Rough figures, taken from calculations and perturbed at random

1. HfO2 (Pca21), substitutional Y on the Hf site next to Mg substituting for Hf: approximate HSE06 (remark: the host may rearrange around Mg_Hf(0)) stabilization energy of the pair in Mg_Hf(0) + Y_Hf(-1) → Mg_Hf–Y_Hf(-1) 1.05 eV
2. crystalline InGaZnO4, with Ga and Zn ordered in rows, vacancy left by a missing O atom and N occupying one O site side by side: approximate HSE06 (remark: the host may rearrange around N_O–v_O(+4); N_O–v_O(+4) may not be converged) +4/+2 ionization level above the VBM 0.98 eV
3. β-Ga2O3, nearest-neighbor pair of S in place of one O atom and Be replacing a Ga atom: approximate HSE06 transition level above valence band (+3/+1) 1.75 eV
4. wurtzite GaN, Ca at a site normally held by Ga as a nearest neighbour of the Li-on-Ga substitution: approximate HSE06 binding energy of the -3 complex -1.37 eV
5. Ge, P_Ge + V_Ge complex [-2], diamond-cubic, unpaired electrons: 1: approximate r2SCAN (remark: At the lowest form or the saddle a carrier is only weakly bound, and spreads over much of the supercell) kinetic barrier to long-range diffusion (in all three dimensions) 1.41 eV
6. HfZrO4 (Pc), Ta_Hf-V_O pair, an ordered alloy: approximate HSE06 (remark: some electrons of Ta_Hf–v_O(-5) may be the host's own; Ta_Hf–v_O(-5) may not be converged) transition level for -3/-5 relative to the VBM 5.73 eV
7. α-Al2O3 (R-3c), Cl on O's site next to Zn on Al's site: approximate HSE06 energy gain upon Cl_O(+1) + Zn_Al(-1) → Cl_O–Zn_Al(0) 0.99 eV
8. quartz-type GeO2, 0 state of C on interstitial sites: approximate r2SCAN migration barrier (along [0 0 1]) 3.02 eV
9. 4H-SiC (P63mc), complex of F on the C site and the C vacancy: approximate HSE06 transition level for +3/+2 relative to the VBM 1.14 eV
10. cubic BN, sulfur in place of one nitrogen atom beside carbon in place of one nitrogen atom: approximate HSE06 binding energy evaluated at mid-gap 1.24 eV
11. zinc-blende GaAs, 1NN complex of As on the Ga sublattice with the B_Ga substitutional defect: approximate HSE06 thermodynamic +2/+1 level above the valence band 0.36 eV
12. sinoite (Si2N2O), nearest-neighbor pair of an extra, interstitial H atom and O at a N site: approximate HSE06 defect-pair binding energy for O_N(+1) + H_i(-1) → O_N–H_i(0) 2.33 eV
13. rutile TiO2, In on Ti moving with a neighbouring V_Ti with charge -5: approximate HSE06 (remark: The guest and the vacancy have formal charges of one sign, so they may repel, and be kept together only by the definition) kinetic barrier to long-range diffusion (in all three dimensions) 2.23 eV
14. α-quartz SiO2 (P3221), C_O-P_Si pair: approximate HSE06 binding energy (positive if they attract) (C_O(0) + P_Si(+1) → C_O–P_Si(+1)) 0.39 eV
15. wurtzite AlN, Si substituting for Al paired with a Zn_Al substitution: approximate HSE06 (remark: at or just beyond a band edge in HSE06) thermodynamic 0/-2 level above the valence band 5.19 eV
16. monoclinic ZrO2 (P21/c), Ge substituting for Zr paired with Si on the Zr site: approximate HSE06 (remark: some electrons of Si_Zr(-2) may be the host's own) equilibrium binding energy at the conduction band's bottom -0.14 eV
17. cuprite (Cu2O), V_O defect adjacent to a vacancy left by a missing O atom: approximate HSE06 binding energy (Fermi level at the valence band's top) 0.03 eV
18. wurtzite BeO, first-neighbour pair formed by one B atom in place of a host Be atom and a vacancy left by a missing Be atom: approximate HSE06 E(+2/+1) − E_VBM 0.81 eV
19. bulk 2H-WSe2, Cl substituting for Se with Re on the W sublattice as its nearest neighbour: approximate HSE06 transition level above valence band (+2/+1) 0.22 eV
20. C-type Y2O3, N on O's site next to Si on Y's site: approximate HSE06 binding energy of the +1 complex 0.69 eV
21. hcp Ru, mobile interstitial N: approximate r2SCAN long-range migration barrier (along [0 0 1]) 1.16 eV
22. diamond cubic Si (Fd-3m), nearest-neighbor pair of an extra, interstitial hydrogen atom and a F_i interstitial: approximate HSE06 (remark: at or just beyond a band edge in HSE06) position of the +2/0 level above the VBM 0.3 eV
23. zinc-blende CdTe, vacant Cd site in the first coordination shell of one Ag atom in place of a host Cd atom: approximate HSE06 (remark: Ag_Cd–v_Cd(-3) is lower with its parts further apart; Ag_Cd–v_Cd can rearrange into a lower defect) binding energy (positive if they attract) (Ag_Cd(-1) + v_Cd(-2) → Ag_Cd–v_Cd(-3)) -0.46 eV
24. ZnO (P63mc), substitutional Na on the Zn sublattice diffusing with a Zn vacancy, q = -3, wurtzite: approximate r2SCAN (remark: The guest and the vacancy have formal charges of one sign, so they may repel, and be kept together only by the definition) migration barrier (within the (0 0 1) plane) 1.36 eV
25. rhombohedral perovskite LaAlO3, substitutional Sr on the La site in the first coordination shell of the Sr-on-La substitution: approximate HSE06 charge-conserving binding energy for Sr_La(-1) + Sr_La(-1) → Sr_La–Sr_La(-2) -0.03 eV
26. antiferrodistortive SrTiO3, Na_Sr-Na_Sr complex: approximate HSE06 (remark: sensitive to the host's soft mode; the perfect host can distort, which the reference lacks; the host may rearrange around Na_Sr–Na_Sr(0)) (0/-2) level measured from the valence band maximum 1.06 eV
27. In0.5Ga0.5As, with In and Ga in alternate (001) planes (the real alloy is mostly random), V_As vacancy beside Te substituting for As: approximate HSE06 energy released by the reaction Te_As(+1) + v_As(+1) + 2 e⁻ → Te_As–v_As(0) -0.25 eV
28. SiGe, ordered as zinc blende (the real alloy is random), extra, interstitial H atom beside a Sn atom occupying a Ge site: approximate HSE06 (remark: Sn_Ge–H_i(+1) can rearrange into a lower defect) transition level above valence band (+1/-1) 0.8 eV